Estimates for ideal, clean interfaces

film of Cr2AlC (0001) on RuB2 (001) | ML-r²SCAN+rVV10 | work of separation 4.14 J/m^2
film of CoPt (101) on Cu (110) | ML-r²SCAN+rVV10 | work of separation 3.24 J/m^2
I4/mmm TiGa3(001) on Pnma Sn2S3(001) | ML-r²SCAN+rVV10 (remark: this method failed a lab check: work of separation) | work of separation 1.64 J/m^2
film of TaN (10-10) (P-6m2) on GdAlO3 (100) | ML-r²SCAN+rVV10 (remark: this method failed a lab check: work of separation) | work of separation 1.52 J/m^2
film of KLaTe2 (11-20) on LiBr (100) | ML-r²SCAN+rVV10 | work of separation 0.33 J/m^2
Ni (001)/N-terminated ε-Fe2N-structured Ta2N (0001) interface | ML-r²SCAN+rVV10 (remark: this method has passed no lab check, and failed one on pairs that react) | work of separation 3.25 J/m^2
film of RuO2 (100) on TiSe (10-10) | ML-r²SCAN+rVV10 | work of separation 2.96 J/m^2
Pt3Sn(111) on Ta-ended Ta2N(0001) (ε-Fe2N structure) | ML-r²SCAN+rVV10 (remark: this method has passed no lab check, and failed one on pairs that react) | work of separation 5.52 J/m^2
RuAl (110)/MnP-structured IrSi (011) interface | ML-r²SCAN+rVV10 (remark: this method has passed no lab check, and failed one on pairs that react) | work of separation 4 J/m^2
film of NbB (001) on ZnTe (110) | ML-r²SCAN+rVV10 (remark: this method failed a lab check: work of separation) | work of separation 1.5 J/m^2
film of Rb2S (111) on Ca3SnO (110) | ML-r²SCAN+rVV10 | work of separation 0.6 J/m^2
Pb(001) on Ni2Si(101) (Co2Si structure) | ML-r²SCAN+rVV10 (remark: this method has passed no lab check, and failed one on pairs that react) | work of separation 1.75 J/m^2
Cu3Au (111)/ζ-Fe2N-structured Mo2C (110) interface | ML-r²SCAN+rVV10 (remark: this method has passed no lab check, and failed one on pairs that react) | work of separation 3.27 J/m^2
film of BiOCl (001) on BaTe3 (001) | ML-r²SCAN+rVV10 | work of separation 0.19 J/m^2
film of hexagonal YSi2 (10-10) on NaYS2 (10-14) | ML-r²SCAN+rVV10 (remark: this method failed a lab check: work of separation) | work of separation 0.68 J/m^2
P63/mmc Sr(0001) on P63/mmc NiAs(10-10) | ML-r²SCAN+rVV10 | work of separation 2.26 J/m^2
Im-3m Nb(111) on I4/mmm Pt2Si(101) | ML-r²SCAN+rVV10 | work of separation 4.34 J/m^2
film of AlF3 (10-11) on Cr2O3 (0001) | ML-r²SCAN+rVV10 | work of separation 1.21 J/m^2
film of Nb6C5 (110) on Mo (100) | ML-r²SCAN+rVV10 | work of separation 4.28 J/m^2
film of cubic TaN (100) on Ca3WO6 (010) | ML-r²SCAN+rVV10 (remark: this method failed a lab check: work of separation) | work of separation 2.21 J/m^2
I4/mmm NbGa3(001) on Fm-3m Pd(111) | ML-r²SCAN+rVV10 | work of separation 3.89 J/m^2
P-62m Pt2Ge(10-10) on Fm-3m Rh(110) | ML-r²SCAN+rVV10 | work of separation 4.08 J/m^2
film of Ti2O3 (0001) on MoSe2 (0001) | ML-r²SCAN+rVV10 (remark: this method failed a lab check: work of separation) | work of separation 1.11 J/m^2
P4/nmm ZrSiS(001) on Pm-3m PrCd(100) | ML-r²SCAN+rVV10 | work of separation 1.68 J/m^2
film of NbP (001) on NbIr3 (111) | ML-r²SCAN+rVV10 | work of separation 5.14 J/m^2
Cd (0001)/Nb-terminated 211 MAX-structured Nb2AlC (0001) interface | ML-r²SCAN+rVV10 (remark: this method has passed no lab check, and failed one on pairs that react) | work of separation 3.26 J/m^2
film of NbSi2 (10-11) on CuTe (001) | ML-r²SCAN+rVV10 | work of separation 1.13 J/m^2
film of TiAl3 (001) on PtSn2 (110) | ML-r²SCAN+rVV10 | work of separation 2.3 J/m^2
film of Co2MnGa (111) on Pd7Se4 (010) | ML-r²SCAN+rVV10 | work of separation 3.4 J/m^2
film of tetragonal MoO2 (100) on TiSe (10-10) | ML-r²SCAN+rVV10 | work of separation 1.44 J/m^2
film of Sr (0001) on Ba3SnO (111) | ML-r²SCAN+rVV10 | work of separation 1.1 J/m^2
film of La2Pd2O5 (100) on hexagonal MoS2 (0001) | ML-r²SCAN+rVV10 | work of separation 0.47 J/m^2